A fitted model's guesses for materials that may not exist.

monoclinic GaIrNi(001) (space group Cm, #8)
functional: ML-r2SCAN
work function φ: 4.77 eV